Estimates, from a fitted model

# ML-estimated bandgap [electron volts]; ML-estimated Debye characteristic temperature [K]; ML-estimated point of fusion [K]; ML-estimated Youngs modulus [gigapascals]; ML-estimated bulk modulus [gigapascals]
Ca2Sn3O8 = 4.0 450 2100 142 126
Zn0.12Mg0.88Ga2Se4 = 2.8 240 1300 54 42.8
NbAg3Se0.9S3.1 = 2.2 180 1100 32.9 26.7
In2Se2.47Te0.53 = 1.5 170 1100 32.1 25.1
RbSn3MoH3O8 = 2.7 230 840 40.9 27.6
C2/m Ga1.974Zn0.026O3 = 4.9 560 2000 217 186
Gd0.9In0.1HO = 3.4 350 1700 123 100
Pnma BiS0.72Se0.28I = 1.4 130 800 30.4 23.9
Hg3Mg0.03Zn0.97Te4 = 0.24 150 960 41.3 43.0
Ti3Cu2HgN2O6 = 1.4 390 1300 146 136
In0.1Ga1.9HgSe4 = 1.9 200 1200 53 40.0
Ba4MgYO8 = 3.8 330 1800 116 93
La2Fe3Cl12 = 3.5 220 880 33.3 29.8
Ba4Y2Ni6O13 = 1.6 370 1900 141 106
AgGaGe2S2Te4 = 1.1 180 850 39.4 31.1
Na2Se0.2S0.8 = 2.4 340 1400 43.1 29.7
MnFe(BiO3)2 = 1.6 310 1300 117 96
MgAl2S3.96Se0.04 = 4.2 440 1400 93 70
Mg2V0.5Nb0.5N3 = 2.6 580 1900 169 119
orthorhombic Pb0.23Ca0.77CO3 (Pnma) = 4.9 400 1200 77 73
orthorhombic SnSe0.87S0.1I0.0297Ce0.0003 (Pnma) = 0.9 190 970 42.4 32.5
NiS1.24Se0.76 = 0.27 350 1100 125 83
Ge0.03Pb0.97Se0.89S0.11 = 0.26 170 1200 66 51
Ca0.2Sr2Ba0.8MoO6 = 2.8 360 2100 122 102